Surrogate-model predictions

{"formula": "I41md NbP(101) on Fm-3m NdTe(100)", "xc": "ML-estimated r²SCAN+rVV10", "work of separation (WoS) [J m-2]": 2.02}
{"formula": "interface between Cu(111) and N-ended ε-TaN-structured TaN(11−21)", "xc": "ML-estimated r²SCAN+rVV10", "remark": "this method has passed no lab check, and failed one on pairs that react", "interfacial cleavage energy [J m-2]": 2.4}